monoclinic Li$_{3}$Y$_{4}$AgSe$_{2}$S$_{6}$ (C2/m); ML-DFT-r2SCAN; isotope-pure κ$_{ph}$ at T = 300 K, averaged over directions (BTE, r2SCAN): 1.2 W m-1 K-1
BeCl2 (Ibam), at 300 K; ML-r2SCAN+rVV10; lattice thermal conductivity without isotope scattering: 5 W m-1 K-1
Ca4LaYTa2O12 (P21); ML-DFT-r2SCAN; isotope-pure κ$_{ph}$ at T = 300 K, averaged over directions (BTE, r2SCAN): 1.8 W m-1 K-1
monoclinic GdAgP$_{4}$O$_{12}$ (P2$_{1}$/c), at 300 K; ML-r2SCAN+U; lattice thermal conductivity without isotope scattering: 1.1 W m-1 K-1
Ca2La2Fe2Te2O5 (C2/c), at 300 K; ML-DFT-r2SCAN; lattice thermal conductivity without isotope scattering: 2.1 W m-1 K-1
orthorhombic La$_{2}$ZnSe$_{4}$ (Pnma), at 300 K; ML-DFT-r2SCAN; lattice thermal conductivity without isotope scattering: 1.4 W m-1 K-1
triclinic LaDyTi$_{2}$S$_{2}$O$_{5}$ (P1), at 300 K; ML-DFT-r2SCAN; lattice thermal conductivity without isotope scattering: 3.1 W m-1 K-1
monoclinic Ba$_{4}$B$_{8}$TeO$_{19}$ (Cc), at 300 K; ML-DFT-r2SCAN; lattice thermal conductivity without isotope scattering: 1.6 W m-1 K-1
cubic Ca$_{6}$ZrS$_{8}$ (Fm-3m); ML-DFT-r2SCAN; isotope-pure κ$_{ph}$ at T = 300 K, averaged over directions (BTE, r2SCAN): 6 W m-1 K-1
monoclinic InAl$_{2}$P$_{3}$ (Cc), at 300 K; ML-DFT-r2SCAN; lattice thermal conductivity without isotope scattering: 25 W m-1 K-1
ThBe17C5N6 (P4/nbm), temperature: 300; ML-DFT-r2SCAN; isotope-pure κ$_{ph}$ at T = 300 K, averaged over directions (BTE, r2SCAN): 18 W m-1 K-1
MgAs2Te2S2 (P1), at 300 K; ML-r2SCAN+rVV10; lattice thermal conductivity without isotope scattering: 2.2 W m-1 K-1
hexagonal AuPmO$_{3}$ (P6$_{3}$22); ML-DFT-r2SCAN; isotope-pure κ$_{ph}$ at T = 300 K, averaged over directions (BTE, r2SCAN): 9 W m-1 K-1
monoclinic Si$_{3}$Te$_{5}$Se (P2$_{1}$/c); ML-DFT-r2SCAN; isotope-pure κ$_{ph}$ at T = 300 K, averaged over directions (BTE, r2SCAN): 0.8 W m-1 K-1
monoclinic GaSbO$_{4}$ (C2/m); ML-DFT-r2SCAN; isotope-pure κ$_{ph}$ at T = 300 K, averaged over directions (BTE, r2SCAN): 19 W m-1 K-1
ScAsO4 (P-1), at 300 K; ML-DFT-r2SCAN; lattice thermal conductivity without isotope scattering: 6 W m-1 K-1
tetragonal Sr$_{2}$Cu$_{3}$O$_{4}$F$_{2}$ (I4/mmm), at 300 K; ML-DFT-r2SCAN; lattice thermal conductivity without isotope scattering: 4 W m-1 K-1
trigonal La$_{2}$YTl$_{3}$In$_{2}$S$_{9}$ (P-31m), at 300 K; ML-r2SCAN+rVV10; lattice thermal conductivity without isotope scattering: 0.9 W m-1 K-1
tetragonal AcCdSbO (P4/nmm); ML-DFT-r2SCAN; isotope-pure κ$_{ph}$ at T = 300 K, averaged over directions (BTE, r2SCAN): 2.8 W m-1 K-1
trigonal Nd$_{2}$Y$_{4}$Te$_{6}$S$_{3}$ (P-3m1), at 300 K; ML-r2SCAN+rVV10; lattice thermal conductivity without isotope scattering: 2.3 W m-1 K-1
orthorhombic HfSi$_{3}$Mo$_{2}$S$_{4}$O$_{10}$ (Immm), at 300 K; ML-DFT-r2SCAN; lattice thermal conductivity without isotope scattering: 8 W m-1 K-1
orthorhombic MgBeS$_{2}$ (Pca2$_{1}$); ML-DFT-r2SCAN; isotope-pure κ$_{ph}$ at T = 300 K, averaged over directions (BTE, r2SCAN): 16 W m-1 K-1
monoclinic CaLu$_{2}$ZrSeS$_{5}$ (Cm); ML-r2SCAN+rVV10; isotope-pure κ$_{ph}$ at T = 300 K, averaged over directions (BTE, r2SCAN): 5 W m-1 K-1
triclinic Ta$_{3}$VSb$_{12}$O$_{32}$ (P1), at 300 K; ML-DFT-r2SCAN; lattice thermal conductivity without isotope scattering: 2.1 W m-1 K-1